Estimated by a model fitted to DFT

Q: What does ML-estimated DFT-HSE06 give for the Nb–Si complex (Nb_Hf–Si_Hf) in ferroelectric orthorhombic HfO2?
A: The complex binding energy ((Nb_Hf-Si_Hf)^{•} formed from Nb_Hf^{•} + Si_Hf^{×}, > 0 is attractive) is 0.43 eV.